Surrogate-model predictions

{"formula": "Fe3Al2Si4 (001) [Cmcm]/Cu2MgSiS4 (010) [Pmn21] junction", "xc": "surrogate r²SCAN+rVV10", "remark": "this method failed a lab check: work of separation", "work of separation W_sep [J/m^2]": 1.6}
{"formula": "VTc (110) [Pm-3m]/hafnium digermanide (021) [Cmcm] junction", "xc": "surrogate r²SCAN+rVV10", "work of separation W_sep [J/m^2]": 3.5}
{"formula": "Fm-3m NbC(100) on Pnma Ca2Sn(100)", "xc": "surrogate r²SCAN+rVV10", "remark": "this method failed a lab check: work of separation", "work of separation W_sep [J/m^2]": 0.9}
{"formula": "magnesium (10-11) [P63/mmc]/Zr2N2S (0001) [P63/mmc] junction", "xc": "surrogate r²SCAN+rVV10", "remark": "this method failed a lab check: work of separation", "work of separation W_sep [J/m^2]": 1.3}
{"formula": "hafnium (10-11) [P63/mmc]/CuAu3 (100) [Pm-3m] junction", "xc": "surrogate r²SCAN+rVV10", "work of separation W_sep [J/m^2]": 4.2}
{"formula": "film of iridium (111) on magnesium tungstate (−111)", "xc": "surrogate r²SCAN+rVV10", "remark": "this method failed a lab check: a work of adhesion's change between two substrates", "work of separation W_sep [J/m^2]": 1.1}
{"formula": "LuPd (110) [Pm-3m]/molybdenum monoboride (001) [I41/amd] junction", "xc": "surrogate r²SCAN+rVV10", "work of separation W_sep [J/m^2]": 3.2}
{"formula": "film of copper (111) on dimolybdenum boride (101)", "xc": "surrogate r²SCAN+rVV10", "remark": "this method has passed no lab check, and failed one on pairs that react", "work of separation W_sep [J/m^2]": 3.6}